Surrogate-model predictions

zinc-blende SiC, 1NN complex of the N_C substitutional defect with substitutional Ag on the Si site by ML-predicted HSE06 → energy released by the reaction Ag_Si(-2) + N_C(+1) → Ag_Si–N_C(-1) 2.11 eV
HfZrO4 (Pc), Re on Zr's site next to interstitial Co, an ordered alloy by ML-predicted HSE06 (remark: shallow levels aren't counted) → transition level above valence band (-1/-2) 4.71 eV
wurtzite AlN (P63mc), Cl on N's site next to a vacancy of N by surrogate HSE06 → complex binding energy, Cl_N(0) + v_N(-1) → Cl_N–v_N(-1) 2.01 eV
silicon, interstitial Mn atom and one Fe atom in an interstitial position on neighbouring sites by ML-predicted HSE06 → neutral complex dissociation energy 0.57 eV